Approximate values from a learned model for known or invented materials.

crystal; method; remark; work of separation (WoS) [J/m²]
W(110) on top of PbO(001); ML-r2SCAN+rVV10; this method failed a lab check; 1.06
Al(111) on top of SnO2(101); ML-r2SCAN+rVV10; this method failed a lab check; 2.55
Pd(001) on top of NiSi2(110); ML-r2SCAN+rVV10; this method failed a lab check; 4.27
Na(110) on top of RhSi(001); ML-r2SCAN+rVV10; this method failed a lab check; 1.45
Sr(111) on Mo-ended Mo3Si(110) (A15 structure); ML-r2SCAN+rVV10; this method failed a lab check; 2.10
Cu(111) on BeO(11−20) (wurtzite structure); ML-r2SCAN+rVV10; this method failed a lab check; 0.64
K(110) on ZrO2(210) (polar orthorhombic hafnia structure); ML-r2SCAN+rVV10; this method failed a lab check; 0.69
Pb(001) on top of TiN(110); ML-r2SCAN+rVV10; this method failed a lab check; 1.54
CuPd(110) on top of TaN-terminated Ta2N(−12−11); ML-r2SCAN+rVV10; this method failed a lab check; 3.91
Sn(100) on top of Ti-terminated TiB2(0001); ML-r2SCAN+rVV10; this method failed a lab check; 3.52
Ir(111) on top of NaTaO3(010); ML-r2SCAN+rVV10; this method failed a lab check; 0.68
V(110) on top of Sb2O3(100); ML-r2SCAN+rVV10; this method failed a lab check; 1.42
Sn(100) on IrSi(011) (MnP structure); ML-r2SCAN+rVV10; this method failed a lab check; 1.77
W(110) on top of ZnF2(110); ML-r2SCAN+rVV10; this method failed a lab check; 1.07
CoAl(110) on top of SnO2(101); ML-r2SCAN+rVV10; this method failed a lab check; 2.64
TiN(001) on top of HfSi(111); ML-r2SCAN+rVV10; this method failed a lab check; 1.84